Properties predicted by machine learning for real and hypothetical materials.

the interface of La0.5Bi0.5Al0.5Lu0.5O3 with BaxSr1−xTiO3 (x = 0.5), coherently strained to (001)-oriented PbZr0.25Hf0.75O3 was studied in an ML model of a dielectric-dependent hybrid with spin–orbit coupling (remark: this method failed a lab check), where its barrier height for electrons going from La0.5Bi0.5Al0.5Lu0.5O3 to Ba0.5Sr0.5TiO3 equals -1.09 eV.

Within an ML model of a dielectric-dependent hybrid with spin–orbit coupling, the interface of BaZrxTi1−xO3 (x = 0.75) with SrZrxTi1−xO3 (x = 0.5), coherently strained to (001)-oriented KNbO3 (remark: this method failed a lab check) is found to have a barrier height for electrons going from BaZr0.75Ti0.25O3 to SrZr0.5Ti0.5O3 of 0.23 eV.

the interface of KxAg1−xTaO3 (x = 0.5) with SrxPb1−xSnO3 (x = 0.5), coherently strained to (001)-oriented AgNbO3 was studied in an ML model of a dielectric-dependent hybrid with spin–orbit coupling (remark: this method failed a lab check), where its barrier height for electrons going from K0.5Ag0.5TaO3 to Sr0.5Pb0.5SnO3 equals 0.27 eV.

the interface of β-(AlxIn1−x)2O3 (x = 0.75) with β-Ga2O3, coherently strained to (010)-oriented β-Al0.5Ga1.5O3 was studied in an ML model of a dielectric-dependent hybrid with spin–orbit coupling (remark: this method failed a lab check), where its barrier height for electrons going from β-Al1.5In0.5O3 to β-Ga2O3 equals -0.79 eV.

the interface of KxAg1−xNbO3 (x = 0.5) with CaxPb1−xSnO3 (x = 0.5), coherently strained to (001)-oriented SrTiO3 was studied in an ML model of a dielectric-dependent hybrid with spin–orbit coupling (remark: this method failed a lab check), where its barrier height for electrons going from K0.5Ag0.5NbO3 to Ca0.5Pb0.5SnO3 equals 1.36 eV.

the interface of YScO3 with NaTaxSb1−xO3 (x = 0.25), coherently strained to (001)-oriented LaGa0.5Sc0.5O3 was studied in an ML model of a dielectric-dependent hybrid with spin–orbit coupling (remark: this method failed a lab check), where its barrier height for electrons going from YScO3 to NaTa0.25Sb0.75O3 equals -3.31 eV.

β-Al0.25Ga1.75O3/β-Al1.25In0.25Ga0.5O3 on β-Al0.75In0.5Ga0.75O3(010) was studied in an ML model of a dielectric-dependent hybrid with spin–orbit coupling (remark: this method failed a lab check), where its barrier height for electrons going from β-Al0.25Ga1.75O3 to β-Al1.25In0.25Ga0.5O3 equals 0.51 eV.

the interface of SrxCa1−xHfO3 (x = 0.5) with SrHfxSn1−xO3 (x = 0.25), coherently strained to (001)-oriented LaInO3 was studied in an ML model of a dielectric-dependent hybrid with spin–orbit coupling (remark: this method failed a lab check), where its barrier height for electrons going from Sr0.5Ca0.5HfO3 to SrHf0.25Sn0.75O3 equals -1.44 eV.

Within an ML model of a dielectric-dependent hybrid with spin–orbit coupling, the interface of LaScO3 with SrxPb1−xHfO3 (x = 0.5), coherently strained to (001)-oriented YLuO3 (remark: this method failed a lab check) is found to have a barrier height for electrons going from LaScO3 to Sr0.5Pb0.5HfO3 of -1.41 eV.

Within an ML model of a dielectric-dependent hybrid with spin–orbit coupling, the interface of β-(AlxGa1−x)2O3 (x = 0.125) with β-In2O3, coherently strained to (010)-oriented β-Al0.5In0.25Ga1.25O3 (remark: this method failed a lab check) is found to have a barrier height for electrons going from β-Al0.25Ga1.75O3 to β-In2O3 of -1.63 eV.

Within an ML model of a dielectric-dependent hybrid with spin–orbit coupling, the interface of PbZrxHf1−xO3 (x = 0.75) with PbSnO3, coherently strained to (001)-oriented Sr0.5Pb0.5HfO3 (remark: this method failed a lab check) is found to have a barrier height for electrons going from PbZr0.75Hf0.25O3 to PbSnO3 of -0.71 eV.

Within an ML model of a dielectric-dependent hybrid with spin–orbit coupling, the interface of PbZrxSn1−xO3 (x = 0.5) with SrZrO3, coherently strained to (001)-oriented LaScO3 (remark: this method failed a lab check) is found to have a barrier height for electrons going from PbZr0.5Sn0.5O3 to SrZrO3 of 1.43 eV.